Surrogate-model predictions

When LaPd3(100) on Ti5Si4(001) is calculated with estimated r2SCAN+rVV10, the work of separation is 4.1 J/m². When K2MgH4(001) on SrS(100) is calculated with estimated r2SCAN+rVV10, the work of separation is 0.2 J/m². We ran estimated r2SCAN+rVV10 on Nb3S4(10-10) on Na3OCl(100) (remark: this method failed a lab check: work of separation) and found that its work of separation is 1.7 J/m². We ran estimated r2SCAN+rVV10 on Fd-3m ScNi2(110) on Fddd Ag2SeO4(011) (remark: this method failed a lab check: work of separation) and found that its work of separation is 3.2 J/m².